Calculated results with some random noise added

Q: What does approximate HSE06 give for an oxygen monovacancy paired with an aluminum monovacancy in sapphire (alumina)?
A: The transition level above valence band (+1/0) is 1.2 eV.

Q: What does approximate HSE06 give for Al on Y's site next to Ca on Y's site in cubic Y2O3 (Ia-3)?
A: The transition level above valence band (0/-1) is 1.16 eV.